{"formula": "Be2Fe8SiTe16", "sg": "R3m", "xc": "ML-r2SCAN meta-GGA", "G-modulus [GPa]": 19.1}
{"formula": "Pt2W3Sc4 (01-12)", "sg": "P-3m1", "xc": "ML-r2SCAN meta-GGA", "workfunction [eV]": 3.67}